# Surrogate-model predictions for known or invented materials

With ML-DFT-r2SCAN, we obtain for MoO$_7$Si$_2$ [I2$_1$2$_1$2$_1$] (remark: without LO-TO splitting) a highest Γ-point phonon frequency of 1168 cm^-1. With ML-r²SCAN+U, we obtain for Sr$_4$VMoO$_8$ (strontium vanadium molybdenum oxide) [C2/m] (remark: without LO-TO splitting) a highest Γ-point phonon frequency of 770 cm^-1. With ML-r²SCAN+rVV10, we obtain for Na$_2$InAlS$_4$ (sodium indium aluminum sulfide) [I$\bar{4}$] (remark: without LO-TO splitting) a highest Γ-point phonon frequency of 437 cm^-1. Calculations on CoTaO4 [P2/c] with ML-DFT-r2SCAN (remark: without LO-TO splitting) yield a highest Γ-point phonon frequency of 832 cm^-1. Calculations on CeSnO$_4$ (cerium tin oxide) [Cmmm] with ML-DFT-r2SCAN (remark: without LO-TO splitting) yield a highest Γ-point phonon frequency of 695 cm^-1. Calculations on Rb2SeS2Br4 [I4/mmm] with ML-r²SCAN+rVV10 (remark: without LO-TO splitting) yield a highest Γ-point phonon frequency of 392 cm^-1. With ML-r²SCAN+rVV10, we obtain for CsCl·2H$_2$O [P2$_1$/c] (remark: without LO-TO splitting) a highest Γ-point phonon frequency of 3711 cm^-1. With ML-DFT-r2SCAN, we obtain for C$_{12}$H$_{12}$CuN$_2$O$_6$S [C2/c] (remark: without LO-TO splitting) a highest Γ-point phonon frequency of 3449 cm^-1. With ML-DFT-r2SCAN, we obtain for CuIn$_8$Pd$_2$Pt$_2$Yb$_3$ [R$\bar{3}$m] (remark: without LO-TO splitting) a highest Γ-point phonon frequency of 184 cm^-1. With ML-DFT-r2SCAN, we obtain for Al$_4$MgP$_6$Si [C222] (remark: without LO-TO splitting) a highest Γ-point phonon frequency of 485 cm^-1. With ML-DFT-r2SCAN, we obtain for CuGe$_2$O$_6$Zn [Pnma] (remark: without LO-TO splitting) a highest Γ-point phonon frequency of 869 cm^-1. With ML-r²SCAN+rVV10, we obtain for dibromine trioxide [P2$_1$2$_1$2$_1$] (remark: without LO-TO splitting) a highest Γ-point phonon frequency of 817 cm^-1.